Rough figures, taken from calculations and perturbed at random

Calculations on oxygen-site nitrogen paired with oxygen-site carbon in corundum (Al2O3) with approximate HSE06 hybrid DFT yield a transition level below conduction band (0/-1) of 3.88 eV.
With approximate HSE06 hybrid DFT, we obtain for P on Si's site next to Zn on Si's site in diamond cubic Si (space group Fd-3m) (remark: at or just beyond a band edge in HSE06) a transition level below conduction band (+1/0) of 0.92 eV.